Crystal  Space group  Case  Method  Ionization energy [eV]
(100)-oriented In2SSe2 surface  C2/m  from the bulk band edges  ML-r2SCAN+rVV10  6.30